Surrogate-model predictions for real and hypothetical materials (not calculations)

ML-r2SCAN+rVV10 run on Fm-3m Cu(111) on Pnma K2SO4(001) (remark: this method failed a lab check) finished: work of separation = 0.32 J/m²
ML-r²SCAN run on Rh2SnZn(1 0 0) surface (No. 51) finished: work function = 4.70 eV
ML-r²SCAN run on dinitrogen tetroxide (N2O4) (No. 14), (1 1 0) slab finished: ionization potential = 7.69 eV
ML-HSE run on MgInGa5SiAs7P (No. 2) finished: predicted band gap = 1.43 eV